a-Si0.7Al0.3O1.59Nd0.18/MoS2 monolayer interface by ML-r2SCAN with hybrid band edges (remark: a learned potential made the glass; this method failed a lab check; 4f levels left out) => CBM of Si0.7Al0.3O1.59Nd0.18 relative to MoS2 2.83 eV
a-Sr0.7Al0.3Te0.84N0.21/4H-SiC interface by ML-r2SCAN with hybrid band edges (remark: a learned potential made the glass; this method failed a lab check) => CBM of Sr0.7Al0.3Te0.84N0.21 relative to 4H-SiC 0.29 eV
Zn4SSe3 (R3m, #160) by ML-HSEsol => clamped-ion dielectric permittivity ε(∞) 5.82
HgGa2Cl8 (C2/c) by ML-r2SCAN+rVV10 => effective mass of electrons 0.84 m_0
Sr7Y6O17 (P3_1, #144), carriers: electrons by ML-HSE06 with spin-orbit coupling where it matters, over all directions => effective mass of electrons 1.14 m_0
Ba3DyIrO6 (R-3c) by ML-HSE06 => clamped-ion dielectric permittivity ε(∞) 4.38
Na12Bi4O11 (Cm, #8) by ML-HSE06 => estimated E_gap 1.46 eV
Cs10Mg7Zn3As10 (C222, #21) by ML-HSE06 => estimated E_gap 1.52 eV
Li5Mo7N12 (C2/m, #12) by ML-PBEsol => shear modulus 139 GPa
α-In2Se3 monolayer (octahedral In down) contacted by RuO2 (110) by ML-r2SCAN+rVV10 => work of separation without relaxation 0.48 J m-2
AcCuTe2 (Pnma) by ML-HSE06 => estimated E_gap 1.38 eV
In7AlP8 (F-43m), In on Al's site, in the growth that favours it most by ML-r2SCAN with HSE06 band edges (remark: further charges may be stable) => ΔH_f (E_F = E_VBM + E_g/2) -0.13 eV
Zn3Cr2Ge3O12 (Ia-3d, #230) by ML-r2SCAN+U => effective mass of electrons 0.36 m_0
Gd2Ti2O7 (110) (Fd-3m)/Ba3Nb2O8 (01-12) (R-3m) interface by ML-r2SCAN+rVV10 with HSE06 band edges (remark: 4f levels left out) => VBM of Gd2Ti2O7 relative to Ba3Nb2O8 0.27 eV
junction between KSb0.5Nb0.5O3 and Pb0.5Ca0.5SnO3 on GdScO3(001) by an ML model of a dielectric-dependent hybrid + SOC (remark: this method failed a lab check) => CBM of Ca0.5Pb0.5SnO3 relative to KNb0.5Sb0.5O3 -0.13 eV
R-3m CuFeO2(01-12) on Fm-3m MgSe(100) by ML-r2SCAN+rVV10 (remark: this method failed a lab check) => work of separation (WoS) 0.74 J m-2
CsGdBaSe3 (P-1, #2), calculated at 300 K by ML-r2SCAN+rVV10 => isotopically pure κ_ph 1.35 W m⁻¹ K⁻¹
Gd2Ge2O7 (Pnma, #62), neutral vacant Ge site, Ge-rich chemical potentials by ML-r²SCAN => E_f 9.15 eV
SrSc2O4 (Cmcm), (130) surface by ML-r²SCAN => E_vac − E_VBM 4.61 eV
HfVO4 (P21/c) by ML-r2SCAN+U => shear modulus 106 GPa
Ho2OSF2 (P6_3/m, #176) by ML-r²SCAN => effective mass of electrons 1.60 m_0
HgI2 (001) (P4_2/nmc)/ZnF2 (100) (P4_2/mnm) interface by ML-r2SCAN+rVV10 with HSE06 band edges => VBM of HgI2 relative to ZnF2 3.90 eV
K3Nd10Pt3Se20 (P2/m) by ML-r²SCAN => free-carrier plasma frequency 1.22 eV
Zn2BPN4 (Pc) by ML-r²SCAN => E_f -0.67 eV atom⁻¹